According to ML-r2SCAN+rVV10 with HSE06 band edges, the Sr_Rb defect in RbKTe (Pnma) (remark: further charges may be stable) has a (+/0) defect level above the top of the valence band of 2.87 eV.